Estimates, from a fitted model

For each compound: ML-estimated lattice constant a [nm]; ML-estimated formation enthalpy [eV/atom]; ML-estimated Debye temperature [K]
Cr0.67V2.33Ga (Pm-3n) = 0.650 -0.26 440
Be6Cd3B5ClO16 (P63/m) = 0.990 -2.56 540
Zn₀.₇Be₀.₃Se (F4̄3m, No. 216) = 0.5545 -0.89 310
Sr2Ti0.04Ru0.96O4 (I4/mmm) = 0.3890 -2.44 440
YbPd₃Si₇ (R3̄c, No. 167) = 0.887 -0.48 360
GaAs2Pt3 (P63/mmc) = 0.5441 -0.44 210
Ba₁₇Y₁₆Ca₈Mn₄O₅₇ (I4/m, No. 87) = 0.960 -3.33 420